Surrogate-model predictions

* zircon-type ZrSiO4, single Se atom replacing O immediately neighbouring a vacant Zr site: ML-HSE06 binding energy (positive if they attract) (Se_O(0) + v_Zr(-2) → Se_O–v_Zr(-2)) 3.76 eV
* Ag, interstitial F, fcc: ML-predicted r2SCAN long-range migration barrier 0.3 eV
* sinoite (Si2N2O), Ta_Si-Cr_i pair: ML-predicted HSE06 (remark: shallow levels aren't counted) -1/-2 thermodynamic level (from VBM) 6.32 eV
* α-Al2O3, single C interstitial immediately neighbouring interstitial Cu: estimated HSE06 binding energy of the -3 complex 0.97 eV